Surrogate-model predictions

NbRh₃(111) (Pm-3m)/magnesium stannide (111) (Fm-3m) by ML-r2SCAN+rVV10 (remark: this method failed a lab check: work of separation) => work of separation per unit area 2.5 J/m²
palladium(110) (Fm-3m)/rubidium bromide (110) (Fm-3m) by ML-r2SCAN+rVV10 (remark: this method failed a lab check: work of separation) => work of separation per unit area 0.7 J/m²
titanium disilicide (001) (Cmcm)/gallium arsenide (110) (F-43m) by ML-r2SCAN+rVV10 (remark: this method failed a lab check: work of separation) => work of separation per unit area 1.1 J/m²
YAg(110) (Pm-3m)/gadolinium vanadate (110) (I4₁/amd) by ML-r2SCAN+rVV10 (remark: this method failed a lab check: work of separation) => work of separation per unit area 1.8 J/m²
HfRu(100) (Pm-3m)/yttrium oxyfluoride (0001) (R-3m) by ML-r2SCAN+rVV10 (remark: this method failed a lab check: work of separation) => work of separation per unit area 1.1 J/m²
TmAu(110) (Pm-3m)/YGa₂(0001) (P6/mmm) by ML-r2SCAN+rVV10 => work of separation per unit area 2.4 J/m²
P21/c Pt5Se4(001) on Fm-3m NaCl(100) by ML-r2SCAN+rVV10 (remark: this method failed a lab check: work of separation) => work of separation per unit area 0.4 J/m²
Cmcm HfGe2(010) on Im-3m Nb(110) by ML-r2SCAN+rVV10 => work of separation per unit area 4.3 J/m²
Y₂MoO₆(100) (C2/c)/zinc aluminum selenide (100) (I-4) by ML-r2SCAN+rVV10 => work of separation per unit area 1.3 J/m²
tantalum nitride (100) (Fm-3m)/rubidium auride oxide (110) (Pm-3m) by ML-r2SCAN+rVV10 (remark: this method failed a lab check: work of separation) => work of separation per unit area 0.4 J/m²
R-3m HgIn(01-12) on Fm-3m Fe3Al(111) by ML-r2SCAN+rVV10 => work of separation per unit area 2.3 J/m²
vanadium(100) (Im-3m)/CaZn₂P₂(10-11) (P-3m1) by ML-r2SCAN+rVV10 (remark: this method failed a lab check: work of separation) => work of separation per unit area 2.6 J/m²